{"compound": "body-centered cubic Ta", "system": "Ni as a dilute alloying solute", "method": "ML-DFT (r2SCAN)", "heat of solution with respect to the pure elemental solute [eV]": 0.19}
{"compound": "molybdenum(110) deposited on lithium gallate (010)", "method": "ML-r2SCAN+rVV10", "remark": "this method failed a lab check", "separation work [J/m²]": 2.11}
{"compound": "MgPd2In", "space_group": "Fm-3m", "method": "ML-DFT (r2SCAN)", "plasma energy [eV]": 7.81}
{"compound": "HgAl₂SiSb₄", "space_group": "P1, triclinic", "method": "ML-DFT (r2SCAN)", "remark": "without LO-TO splitting", "top zone-centre optical mode [cm-1]": 358}
{"compound": "RhAl₃", "space_group": "P6₃/mmc, hexagonal", "system": "aluminum vacancy hopping, path: the easiest", "method": "ML-r2SCAN on a learned potential's paths", "migration energy barrier [eV]": 0.50}
{"compound": "KTa0.5Nb0.5O3/BiAl0.5Sc0.5O3 on BaTiO3(001)", "method": "an ML model of a dielectric-dependent hybrid + spin-orbit coupling", "remark": "this method failed a lab check", "valence band discontinuity ΔE_v (positive if higher in the first layer) [eV]": -0.58}
{"compound": "β-Al0.5In0.5GaO3/β-Al1.5In0.5O3 on β-Ga2O3(010)", "method": "an ML model of a dielectric-dependent hybrid + spin-orbit coupling", "remark": "this method failed a lab check", "conduction band discontinuity ΔE_c (positive if higher in the second layer) [eV]": 0.94}
{"compound": "FeAlSi(11-20) slab", "space_group": "P-3, trigonal", "method": "ML-DFT (r2SCAN)", "surface energy γ [J/m²]": 1.60}
{"compound": "Ba₃Cd₂Sc₂P₂O₅", "space_group": "P3m1, trigonal", "method": "ML-r2SCAN0", "formation energy from the elements [eV/atom]": -2.49}
{"compound": "YMo₂Si₂C(110) slab", "space_group": "P4/mmm, tetragonal", "method": "ML-DFT (PBEsol)", "surface energy γ [J/m²]": 2.00}
{"compound": "Prussian blue analogue CdPd(CN)₆", "method": "ML-DFT (r2SCAN)", "remark": "without LO-TO splitting", "top zone-centre optical mode [cm-1]": 2343}
{"compound": "ordered Mg₀.₄Zn₀.₆Se₀.₂S₀.₈(110) slab", "space_group": "I-4m2, tetragonal", "method": "ML-DFT (r2SCAN)", "ionization potential (IP) [eV]": 6.44}